Estimated by a model fitted to DFT

Calculations on substitutional Y on the Al sublattice next to Zr replacing an Al atom in corundum (Al2O3) with ML-predicted HSE06 yield a binding energy with the Fermi level at mid-gap of 0.19 eV.